Estimated by a model fitted to DFT

We ran estimated hybrid DFT (HSE06) on Cl on O's site next to Ga on Ge's site in α-quartz GeO2 (space group P3121) and found that its Eb (positive if bound) for neutral defects is 5.37 eV.
We ran estimated hybrid DFT (HSE06) on a barium–phosphorus defect pair (Ba_Hf–P_O) in monoclinic HfO2 and found that its Eb (positive if bound) for Ba_Hf⁻² + P_O⁺¹ -> (Ba_Hf–P_O)⁻¹ is 1.73 eV.
We ran surrogate hybrid DFT (HSE06) on a gallium–titanium defect pair (Ga_Be–Ti_Be) in wurtzite BeO (space group P63mc, No. 186) and found that its Eb (positive if bound) for Ga_Be⁺¹ + Ti_Be⁰ -> (Ga_Be–Ti_Be)⁺¹ is 0.34 eV.
When a boron–hydrogen defect pair (B_Al–H_i) in theta-Al2O3 is calculated with ML-hybrid DFT (HSE06), the Eb (positive if bound) for B_Al⁰ + H_i⁻¹ -> (B_Al–H_i)⁻¹ is 0.33 eV.
We ran estimated hybrid DFT (HSE06) on an arsenic–cadmium defect pair (As_Ga–Cd_Ga) in zinc blende GaAs (space group F-43m, No. 216) and found that its Eb (positive if bound) for As_Ga⁺² + Cd_Ga⁻¹ -> (As_Ga–Cd_Ga)⁺¹ is 0.62 eV.
When an indium–oxygen defect pair (In_C–O_C) in 4H-SiC is calculated with estimated hybrid DFT (HSE06), the Eb (positive if bound) for In_C⁺¹ + O_C⁺² -> (In_C–O_C)⁺³ is 0.11 eV.
We ran ML-predicted hybrid DFT (HSE06) on a hydrogen–lithium defect pair (H_i–Li_i) in c-Si and found that its Eb (positive if bound) for EF at the CBM is 1.09 eV.
We ran ML-hybrid DFT (HSE06) on a hydrogen–sodium defect pair (H_i–Na_i) in α-Ge and found that its Eb (positive if bound) for neutral defects is 1.36 eV.
When an aluminum–beryllium defect pair (Al_Si–Be_i) in low quartz (SiO2) is calculated with estimated hybrid DFT (HSE06), the Eb (positive if bound) for EF at midgap is 2.89 eV.
When a phosphorus–silicon defect pair (P_O–Si_Zn) in wurtzite ZnO is calculated with ML-predicted hybrid DFT (HSE06), the Eb (positive if bound) for P_O⁰ + Si_Zn⁺² -> (P_O–Si_Zn)⁺² is 0.24 eV.
When a silver–oxygen defect pair (Ag_Ga–O_P) in zinc blende GaP (space group F-43m, No. 216) is calculated with ML-predicted hybrid DFT (HSE06), the Eb (positive if bound) for Ag_Ga⁻¹ + O_P⁺¹ -> (Ag_Ga–O_P)⁰ is 1.36 eV.
When La on Zr's site next to a vacancy of Zr in HfZrO4 (space group Pc) (an ordered alloy) is calculated with ML-predicted hybrid DFT (HSE06), the Eb (positive if bound) for La_Zr⁻¹ + V_Zr⁰ -> (La_Zr–V_Zr)⁻¹ is 0.87 eV.
We ran estimated hybrid DFT (HSE06) on a sulfur–vacancy defect pair (S_O–V_O) in α-SnO (space group P4/nmm, No. 129) and found that its Eb (positive if bound) for EF at the CBM is 0.21 eV.
When N on O's site next to Sb on Si's site in HfSiO4 (space group I41/amd) is calculated with ML-predicted hybrid DFT (HSE06), the Eb (positive if bound) for N_O⁰ + Sb_Si⁺¹ -> (N_O–Sb_Si)⁺¹ is 0.44 eV.
When a carbon–lanthanum defect pair (C_B–La_B) in h-BN is calculated with ML-hybrid DFT (HSE06), the Eb (positive if bound) for C_B⁻¹ + La_B⁻¹ -> (C_B–La_B)⁻² is 1.2 eV.
When a beryllium–carbon defect pair (Be_In–C_O) in c-In2O3 is calculated with estimated hybrid DFT (HSE06), the Eb (positive if bound) for neutral defects is 3.78 eV.
We ran ML-predicted hybrid DFT (HSE06) on a sodium–zirconium defect pair (Na_Cu–Zr_Cu) in cuprite Cu2O and found that its Eb (positive if bound) for Na_Cu⁰ + Zr_Cu⁰ -> (Na_Cu–Zr_Cu)⁰ is 0.19 eV.
We ran ML-hybrid DFT (HSE06) on Ga on As's site next to interstitial Cl in CuAu-I ordered InGaAs2 (space group P-4m2) (an ordered alloy) and found that its Eb (positive if bound) for EF at the CBM is 0.8 eV.
When Mo on Sc's site next to Si on Sc's site in cubic Sc2O3 (space group Ia-3) is calculated with ML-hybrid DFT (HSE06), the Eb (positive if bound) for neutral defects is 0.72 eV.
When an aluminum–nickel defect pair (Al_Ga–Ni_i) in alpha-GaN is calculated with ML-estimated hybrid DFT (HSE06), the Eb (positive if bound) for neutral defects is 0.05 eV.
When a carbon–sodium defect pair (C_Ti–Na_Ti) in anatase TiO2 is calculated with ML-hybrid DFT (HSE06), the Eb (positive if bound) for neutral defects is 1.33 eV.
When an arsenic–hafnium defect pair (As_N–Hf_Al) in wurtzite AlN is calculated with ML-estimated hybrid DFT (HSE06), the Eb (positive if bound) for As_N⁺² + Hf_Al⁺¹ -> (As_N–Hf_Al)⁺³ is -0.79 eV.
We ran estimated hybrid DFT (HSE06) on B on Mo's site next to P on S's site in 2H-MoS2 (space group P63/mmc) and found that its Eb (positive if bound) for B_Mo⁰ + P_S⁻¹ + h⁺ -> (B_Mo–P_S)⁰ is 1.21 eV.
We ran estimated hybrid DFT (HSE06) on Be on Sn's site next to Mg on Sn's site in rutile SnO2 (space group P42/mnm) and found that its Eb (positive if bound) for EF at midgap is 0.79 eV.
When a calcium–carbon defect pair (Ca_Zr–C_i) in baddeleyite (ZrO2) is calculated with estimated hybrid DFT (HSE06), the Eb (positive if bound) for EF at midgap is 2.45 eV.
We ran estimated hybrid DFT (HSE06) on a hafnium–magnesium defect pair (Hf_In–Mg_In) in ZB InP and found that its Eb (positive if bound) for Hf_In⁺¹ + Mg_In⁻¹ -> (Hf_In–Mg_In)⁰ is 0.29 eV.
When Ag on C's site next to B on C's site in C (space group Fd-3m) is calculated with ML-estimated hybrid DFT (HSE06), the Eb (positive if bound) for EF at the CBM is -2.91 eV.
When a fluorine–manganese defect pair (F_O–Mn_i) in rock salt MgO is calculated with ML-hybrid DFT (HSE06), the Eb (positive if bound) for F_O⁺¹ + Mn_i⁺³ -> (F_O–Mn_i)⁺⁴ is -1.29 eV.
When a molybdenum–chromium defect pair (Mo_La–Cr_i) in hexagonal La2O3 (space group P-3m1, No. 164) is calculated with ML-hybrid DFT (HSE06), the Eb (positive if bound) for Mo_La⁻¹ + Cr_i⁰ -> (Mo_La–Cr_i)⁻¹ is 1.53 eV.
We ran ML-hybrid DFT (HSE06) on Ca on Si's site next to Na on Si's site in β-Si3N4 (space group P63/m) and found that its Eb (positive if bound) for Ca_Si⁻² + Na_Si⁻² -> (Ca_Si–Na_Si)⁻⁴ is -0.98 eV.
When a magnesium–hydrogen defect pair (Mg_Y–H_i) in cubic Y2O3 (space group Ia-3, No. 206) is calculated with ML-hybrid DFT (HSE06), the Eb (positive if bound) for Mg_Y⁻¹ + H_i⁺¹ -> (Mg_Y–H_i)⁰ is 0.68 eV.
We ran estimated hybrid DFT (HSE06) on Al on Zn's site next to Ge on Zn's site in ZnTe (space group F-43m) and found that its Eb (positive if bound) for Al_Zn⁺¹ + Ge_Zn⁰ -> (Al_Zn–Ge_Zn)⁺¹ is 0.19 eV.